Approximate values from a learned model for possibly hypothetical materials (not simulated directly).

interface of β-(Al0.75In0.25)2O3 with β-(Al0.625Ga0.375)2O3, (010) orientation, at the in-plane lattice constant of β-Ga2O3 | an ML model of a dielectric-dependent hybrid + spin-orbit coupling (remark: this method failed a lab check) | ΔEv (first layer relative to the second layer): -0.19 eV
Ga1 Rh6 (R-3, #148) | ML-r²SCAN | heat of formation: -0.14 eV/atom
non-crystalline La0.6Zr0.24Y0.16O1.62 | ML-r²SCAN (remark: a learned potential made the glass) | static dielectric constant: 24.6
Mn14Ag2Se8S7 (P31m), S and Se on each other's sites, charge: 0 | ML-r2SCAN+rVV10 | energy cost of swapping two nearby atoms: -0.01 eV
Sc3Si5 contact to zinc oxide (0001) | ML-r2SCAN with HSE06 band edges (remark: this method failed a lab check) | electron injection barrier: -0.60 eV
Cu1 S3 Se1 Sr2 (R-3m, #166) | ML-r²SCAN | unscreened plasma frequency: 2.48 eV
Gd2 Mg1 O4 (Pnma, #62) | ML-HSE06, on the structure from r2SCAN+U | high-frequency relative permittivity: 3.54
GeAsS3 (P-31m), (11-22) surface | ML-r2SCAN+rVV10 | specific surface energy: 0.23 J m-2